Values estimated by a neural network for known or invented materials (not first-principles results)

According to ML-r2SCAN+rVV10, SnOS (space group #25) (at 300 K) has a c-axis lattice thermal conductivity of 3.6 W/m·K. At the ML-r2SCAN level, La2Al2GeS8 (space group Cmc21) (at 300 K) shows a c-axis lattice thermal conductivity of 2.11 W/m·K. At the ML-r2SCAN+rVV10 level, K<sub>2</sub>SnAs<sub>2</sub> (space group #72) (at 300 K) shows a c-axis lattice thermal conductivity of 1.63 W/m·K. According to ML-r2SCAN, AcSm<sub>2</sub>HgO<sub>6</sub>F (space group #1) (at 300 K) has a c-axis lattice thermal conductivity of 2.35 W/m·K. At the ML-r2SCAN+U level, Y<sub>5</sub>V<sub>2</sub>S<sub>12</sub> (space group #31) (at 300 K) shows a c-axis lattice thermal conductivity of 1.34 W/m·K. At the ML-r2SCAN level, YNO<sub>4</sub> (space group #14) (at 300 K) shows a c-axis lattice thermal conductivity of 2.46 W/m·K. According to ML-r2SCAN, Ag<sub>8</sub>Al<sub>7</sub>TcF<sub>32</sub> (space group #2) (at 300 K) has a c-axis lattice thermal conductivity of 0.98 W/m·K. At the ML-r2SCAN+rVV10 level, EuTiO<sub>3</sub>Cl (space group #12) (at 300 K) shows a c-axis lattice thermal conductivity of 2.08 W/m·K. According to ML-r2SCAN, MgBeS<sub>2</sub> (space group #115) (at 300 K) has a c-axis lattice thermal conductivity of 24.8 W/m·K. At the ML-r2SCAN level, CsTbS<sub>2</sub> (space group #166) (at 300 K) shows a c-axis lattice thermal conductivity of 2.80 W/m·K. At the ML-r2SCAN level, CsDyBi<sub>2</sub>Se<sub>5</sub> (space group #62) (at 300 K) shows a c-axis lattice thermal conductivity of 0.56 W/m·K. At the ML-r2SCAN level, Ca<sub>2</sub>CuZn<sub>2</sub>P<sub>3</sub> (space group #194) (at 300 K) shows a c-axis lattice thermal conductivity of 3.9 W/m·K. According to ML-r2SCAN, K<sub>3</sub>BS<sub>3</sub> (space group #62) (at 300 K) has a c-axis lattice thermal conductivity of 0.59 W/m·K. At the ML-r2SCAN+rVV10 level, CsGeSe<sub>3</sub> (space group #2) (at 300 K) shows a c-axis lattice thermal conductivity of 0.56 W/m·K. According to ML-r2SCAN+U, Y<sub>2</sub>Mo<sub>3</sub>O<sub>12</sub> (space group #15) (at 300 K) has a c-axis lattice thermal conductivity of 1.37 W/m·K. At the ML-r2SCAN level, Ag<sub>3</sub>BiBe<sub>2</sub>O<sub>6</sub> (space group #12) (at 300 K) shows a c-axis lattice thermal conductivity of 12.0 W/m·K. At the ML-r2SCAN level, MgSiSeO<sub>6</sub> (space group #149) (at 300 K) shows a c-axis lattice thermal conductivity of 10.2 W/m·K. According to ML-r2SCAN, CdZnSi<sub>2</sub>As<sub>4</sub> (space group #82) (at 300 K) has a c-axis lattice thermal conductivity of 10.4 W/m·K. According to ML-r2SCAN+rVV10, RbCa<sub>3</sub>Sn<sub>2</sub>Br<sub>3</sub>Cl<sub>12</sub> (space group #2) (at 300 K) has a c-axis lattice thermal conductivity of 0.42 W/m·K. At the ML-r2SCAN level, CsGdW<sub>2</sub>O<sub>8</sub> (space group #13) (at 300 K) shows a c-axis lattice thermal conductivity of 1.97 W/m·K. According to ML-r2SCAN, CeHfO<sub>4</sub> (space group #88) (at 300 K) has a c-axis lattice thermal conductivity of 2.87 W/m·K. According to ML-r2SCAN+U, Sr<sub>2</sub>V<sub>2</sub>Zn<sub>3</sub>B<sub>2</sub>O<sub>11</sub> (space group #149) (at 300 K) has a c-axis lattice thermal conductivity of 2.47 W/m·K. At the ML-r2SCAN level, YLu(VO<sub>4</sub>)<sub>2</sub> (space group #119) (at 300 K) shows a c-axis lattice thermal conductivity of 6.0 W/m·K. At the ML-r2SCAN level, Sr<sub>2</sub>AsO<sub>3</sub>N (space group #2) (at 300 K) shows a c-axis lattice thermal conductivity of 1.74 W/m·K.